Estimated by a model fitted to DFT

Calculations on the +3 state of interstitial Nb atoms in SiC in P63mc (4H) with ML-estimated r2SCAN yield a kinetic barrier to long-range diffusion of 2.56 eV. Calculations on C on O's site next to Sn on Zn's site in wurtzite ZnO with ML-estimated HSE06 (remark: shallow levels aren't counted) yield a transition level for +1/0 relative to the VBM of 2.33 eV. Calculations on Al on Zr's site next to interstitial N in monoclinic ZrO2 with ML-HSE06 yield a binding energy associated with Al_Zr(-1) + N_i(+2) → Al_Zr–N_i(+1) of 1.8 eV. Calculations on a nearest-neighbor pair of yttrium substituting for gallium and potassium on the gallium site in wurtzite GaN with surrogate HSE06 yield a binding energy evaluated at the valence band's top of 0.11 eV. Calculations on the Si_Al substitutional defect with K on the Al sublattice as its nearest neighbour in w-AlN with ML-HSE06 (remark: shallow levels aren't counted) yield a transition level for +1/0 relative to the VBM of 1.21 eV. With ML-predicted HSE06, we obtain for the nearest-neighbour pair of an interstitial H atom and substitutional Fe on the Hf site in monoclinic HfO2 in P21/c a binding energy (positive if they attract) (Fe_Hf(+1) + H_i(+1) → Fe_Hf–H_i(+2)) of -0.09 eV. Calculations on a nearest-neighbor pair of a Co_i interstitial and a Mg atom occupying a Ca site in fluorite CaF2 with surrogate HSE06 yield a neutral complex dissociation energy of 0.42 eV. With ML-predicted r2SCAN, we obtain for the +1 state of Ta atom at an interstitial site in ZnSe (zinc-blende) a diffusion barrier of 1.1 eV. Calculations on the Re_Ti-V_Ti pair in charge state -1 in TiO2 in I41/amd (anatase) with ML-predicted r2SCAN yield an energy barrier for diffusion (excluding formation) of 2.8 eV. Calculations on Ni replacing an In atom paired with Ti substituting for In in bixbyite In2O3 in Ia-3 with ML-estimated HSE06 yield a binding energy (attraction positive) for Ni_In(-1) + Ti_In(+1) → Ni_In–Ti_In(0) of 0.42 eV. With surrogate HSE06, we obtain for vanadium migration by the interstitial mechanism in Cu2O in Pn-3m (cuprite, charge +2) a migration barrier of 0.78 eV. Calculations on the Si_Sn-Y_Sn pair in rutile SnO2 with ML-HSE06 yield a binding energy when E_F lies at the valence band's top of 0.69 eV. With surrogate HSE06, we obtain for indium on the germanium site next to zinc on the germanium site in diamond-cubic Ge in Fd-3m a binding energy at E_F = the valence band's top of 0.06 eV. With ML-estimated HSE06, we obtain for the nearest-neighbour pair of the Hf-on-Ga substitution and a single Hf atom replacing Ga in β-Ga2O3 a pair binding energy at total charge +2 of -0.32 eV. With ML-predicted HSE06, we obtain for B on Ge's site next to N on Ge's site in zinc-blende SiGe in F-43m (an ordered alloy) a binding energy (positive if they attract) (Fermi level at the valence band's top) of 0.17 eV. Calculations on the nearest-neighbour pair of Se on the N sublattice and Li at an interstitial site in beta-Si3N4 in P63/m with ML-predicted HSE06 (remark: shallow levels aren't counted) yield a ε(0/-2) above the valence band maximum of 5.41 eV. Calculations on a Cl_O substitution paired with Ga at an Al site in θ-Al2O3 in C2/m with estimated HSE06 yield a binding energy (positive if they attract) (Cl_O(+1) + Ga_Al(0) → Cl_O–Ga_Al(+1)) of 0.15 eV. Calculations on the C_Si-N_i complex in α-quartz SiO2 in P3221 with ML-estimated HSE06 (remark: shallow levels aren't counted) yield a transition level below conduction band (+1/0) of 4.57 eV. With ML-estimated HSE06, we obtain for one B atom in place of a host Sc atom and Se at a site normally held by O side by side in bixbyite Sc2O3 (remark: shallow levels aren't counted) a thermodynamic charge transition level (0/-2) from the valence band of 5.31 eV. Calculations on the Si_As-Fe_i complex in zinc-blende BAs with ML-predicted HSE06 (remark: shallow levels aren't counted) yield a position of the 0/-1 level above the VBM of 1.59 eV. Calculations on the B_Ge substitutional defect paired with N occupying one O site at nearest-neighbour distance in tetragonal GeO2 with ML-estimated HSE06 yield a binding energy (positive if they attract) (Fermi level at mid-gap) of 0.25 eV. Calculations on the first-neighbour pair formed by the Se_Si substitutional defect and a single F interstitial in silicon with ML-HSE06 (remark: shallow levels aren't counted) yield an energy of the +1/0 transition below the conduction band bottom of 0.03 eV. Calculations on Mo on C moving with a neighbouring V_C in TaC (rock-salt) with surrogate r2SCAN yield a migration barrier of 3.95 eV. With ML-HSE06, we obtain for the Ca_Zr-V_Hf complex in HfZrO4 in Pc (an ordered alloy) (remark: shallow levels aren't counted) a -4/-6 thermodynamic level (from VBM) of 2.4 eV.